Surrogate-model predictions

ML-r2SCAN+rVV10 predicts that BaGe₃S₄ in P1̄ has a cohesion energy calculated with SO coupling of 4.1 eV atom⁻¹. ML-DFT (r2SCAN) gives Sc₇Fe₄Cu₁₄NiAs₇ in Pm an elastic constant C44 of 63 GPa. ML-r2SCAN+rVV10 gives CdZn3Se4 in P63/mmc (at 300 K) a constant-volume heat capacity of 1.7 MJ/(m³ K). ML-DFT (r2SCAN) predicts that W3Mn3B4 in Amm2 has a maximum local moment m_max of 2.5 μ_B. ML-r2SCAN+rVV10 predicts that Y7CoGe8B in P4/nmm has an elastic constant C66 of 72 GPa. ML-r2SCAN+rVV10 with HSE06 band edges gives a Lu₂SiO₅(201̄) [C2/c]/BN(110) [F4̄3m] junction an Ec(Lu₂SiO₅) - Ec(BN) of -0.7 eV. ML-DFT (r2SCAN) gives RbZnAsO₄ in I4̄ an electron polaron coupling constant α of 3.1. ML-DFT (r2SCAN) predicts that SrNi₄As₃ in P4/mmm has a spectral extent of optical hyperbolicity of 0.00 eV. ML-DFT (r2SCAN) gives Ba2B2Pt3Rh3Au in P-4 a lowest plasmon excitation energy of 12 eV. ML-r2SCAN+rVV10 predicts that BaCu₂O₂(100) [I4₁/amd]/TeO₃(011̄2) [R3̄c] has an interfacial dipole of -4.2 eV. ML-r2SCAN shifted to the HSE06 gap predicts that Sr5Te6Se4O25 in Imm2 has a refractive index in the long-wavelength limit of 1.9. ML-r2SCAN+rVV10 gives amorphous 53.9SiO₂·33.7ZrO₂·12.4B₂O₃ (remark: a learned potential made the glass) a mean number of nearest neighbours around a cation of 4.3. ML-DFT (r2SCAN) predicts that BaNi2Ge2 in Cmcm has a phonon contribution to the Helmholtz free energy (T = 200 K) of 2 meV atom⁻¹. ML-r2SCAN+U gives Sr₂CoWO₂(PO₄)₂ in P4₁2₁2 a predicted volumetric deformation potential of the energy gap of 0.6 eV. ML-r2SCAN+rVV10 predicts that AgGaSnO₂ in P3̄ has a magnetization M of 0.00 μB/atom. ML-r2SCAN and r2SCAN+rVV10 gives Cs2TiSe4 in C2/m a high-frequency polarizability α∞ of 32 Å³ per formula unit. ML-hybrid DFT (HSE06) predicts that InSc₃N₄ in P4̄3m has a magnetization M of 0.00 μB/atom. ML-DFT (r2SCAN) predicts that CeCaS₃ in Cmcm has a crystallographic density Dx of 3.8 g/cc. ML-DFT (r2SCAN) predicts that Ti₆ZnAl₅ in Cmmm has a −ε′/ε″ (633 nm) of 0.0. ML-r2SCAN+rVV10 gives amorphous 43.9Ta₂O₅·46MgO·10.1HfO₂ (remark: a learned potential made the glass) a mean bond distance of 2.00 Å. ML-r2SCAN and r2SCAN+rVV10 gives CsHgSb in C2/m a high-frequency polarizability α∞ of 21 Å³ per formula unit. ML-DFT (r2SCAN) gives vasilite (Pd₁₆S₇) an E-modulus of 93 GPa. ML-DFT (r2SCAN) gives Ca2Ag3VO6 in C2/m a log-log slope of magnetic moment versus volume of 0.8. ML-DFT (r2SCAN) gives Sr₂In₃Pt in Cm a crystallographic density Dx of 7.2 g/cc.